Predictions of a model fitted to DFT for known or invented materials (not first-principles results)

Crystal & Symmetry & Case & Method & Remark & Result \\
\hline
amorphous Si₃₂.₁Al₉.₁O₂₀.₆N₃₈.₂ & - & - & ML-r²SCAN+rVV10 & a learned potential made the glass & ρ 2.93 g/cc \\
TiRu on InAlAs2(001) & - & - & ML-r²SCAN with HSE06 band edges & this method failed a lab check & n-SBH 0.56 eV \\
ThAgCsSe₃ & Cmcm, No. 63 & - & ML-r²SCAN+rVV10 & - & predicted energy band gap 2.32 eV \\
A15 Mo & - & dilute Sr dopant & ML-DFT-r2SCAN & - & enthalpy of dissolution of the solute from its elemental form 5.08 eV \\
ThAgYTe₄ & P2₁/m, No. 11 & - & ML-r²SCAN+rVV10 & - & predicted energy band gap 0.65 eV \\
CuRhZr₂ & Amm2, No. 38 & - & ML-DFT-r2SCAN & - & predicted energy band gap 0.00 eV \\
LiInNb3Cl9 & P-1 & - & ML-DFT-r2SCAN & - & hole effective mass 3.3 m0 \\
amorphous germanium-silicon-selenium (36 at.% Ge, 30 at.% Si and 34 at.% Se) & - & - & ML-r²SCAN with HSE06's shift & a learned potential made the glass; this method failed a lab check & predicted Tauc band gap 1.01 eV \\